formula	symmetry	theory	electron DOS mass m_de [m_e]
NH4PdBr3	P-4m2	ML-r2SCAN	0.82